Estimated by a model fitted to DFT

crystal; theory; remark; work of separation [J/m²]
Ca(111) coating on Si-terminated W5Si3(110); ML-predicted r2SCAN+rVV10; this method has passed no lab check, and failed one on pairs that react; 2.23
CoSn2(110) on top of BaO(100); ML-predicted r2SCAN+rVV10; this method failed a lab check: work of separation; 0.82
Ta3AlC2(0001) on top of NdSe(100); ML-predicted r2SCAN+rVV10; -; 2.12
WC(10-10) on top of Cr3Si(100); ML-predicted r2SCAN+rVV10; -; 4.99
Pt(001) coating on YAlO3(100); ML-predicted r2SCAN+rVV10; this method failed a lab check: a work of adhesion's change between two substrates; 1.58
AuZn(100) on top of TaIr3(100); ML-predicted r2SCAN+rVV10; -; 4.39
Sn(100) on top of RuB2(110); ML-predicted r2SCAN+rVV10; -; 1.72
1T'-MoTe2(001) on top of Cu(100); ML-predicted r2SCAN+rVV10; -; 1.23